ML-r2SCAN, quasi-harmonic to first order predicts that tetragonal BaFe2AsP (space group I4mm, #107) has a mean linear thermal expansion at 300 K by r2SCAN of 13 10⁻⁶/K.
ML-r2SCAN, quasi-harmonic to first order predicts that orthorhombic SrAg5Sn2 intermetallic (space group Immm, #71) has a mean linear thermal expansion at 300 K by r2SCAN of 20 10⁻⁶/K.
ML-r2SCAN+rVV10 gives cubic magnesium zinc cadmium telluride (Mg3Zn2CdTe6) (space group Pm-3m, #221) a mean linear thermal expansion at 300 K of 16 ppm/K.
ML-r2SCAN, quasi-harmonic to first order predicts that Ta4Cr3NiRh24 (space group P4/mmm) has a mean linear thermal expansion at 300 K by r2SCAN of 8 10⁻⁶/K.